Properties predicted by machine learning for real and hypothetical materials (not simulated directly)

compound; functional; remark; conduction band discontinuity (barrier for electrons) [eV]
amorphous AlO1.09N0.27/Si interface; ML-r2SCAN with hybrid band edges; "a learned potential made the glass; this method failed a lab check"; 1.3
amorphous Si0.8Ta0.2O2.1 on InAs; ML-r2SCAN with hybrid band edges; "a learned potential made the glass; this method failed a lab check"; 4.1